| crystal | space group | method | effective mass of holes [m0] |
|---|---|---|---|
| C₄H₆I₄O₈ | P1̄ | ML-r²SCAN+rVV10 | 1.85 |
| Ag₄ZrTe₄ | I4̄2m | ML-r²SCAN+rVV10 | 0.92 |
| BaNaLiHfIn₂S₇ | Pm | ML-r²SCAN+rVV10 | 1.17 |
| CaPbMgI₆ | P312 | ML-r²SCAN+rVV10 | 1.23 |
| BeBrCl | Ima2 | ML-r²SCAN+rVV10 | 3.9 |
| C8H3Cl2CuNO4 | P21/c | ML-r²SCAN+rVV10 | 9.8 |
| LaAlTe₃ | Pmn2₁ | ML-DFT (r2SCAN) | 0.65 |
| Ca5Br2O4F12 | C2/c | ML-r²SCAN+rVV10 | 18.3 |
| PbCaAsO₄ | P1̄ | ML-DFT (r2SCAN) | 3.03 |
| V2Mo2O11 | Cm | ML-DFT (r2SCAN) | 3.3 |
| InAl₂As₃ | I4̄2d | ML-r²SCAN+rVV10 | 0.53 |
| Na7Al(SiO3)2(HSiO3)2F4 | P-1 | ML-DFT (r2SCAN) | 19.1 |
| AgCuYF₆ | C2/c | ML-DFT (r2SCAN) | 9.4 |
| V4CoTeO9 | P21/m | ML-DFT (r2SCAN) | 8.3 |
| BeVSi2O6 | R3 | ML-r²SCAN+U | 22.0 |
| In(SeO₃)Br | Pbca | ML-r²SCAN+rVV10 | 5.1 |
| Ba₂SrRuH₆O | C2/m | ML-DFT (r2SCAN) | 12.7 |
| K2Mg2TeO6 | C2/m | ML-DFT (r2SCAN) | 5.0 |
| V₃GaNi₂O₁₀ | C2/m | ML-r²SCAN+U | 9.0 |
| LiLuNH | P4/nmm | ML-DFT (r2SCAN) | 0.50 |
| RbSn₂O₄(OH) | Pna2₁ | ML-DFT (r2SCAN) | 9.6 |
| Rb₂Gd₂Zn₆CrO₁₂ | Amm2 | ML-DFT (r2SCAN) | 5.5 |
| Ra₂LaSbO₆ | Fm3̄m | ML-DFT (r2SCAN) | 2.65 |
| Na₂Mg₂VInF₁₄ | P1̄ | ML-DFT (r2SCAN) | 15.9 |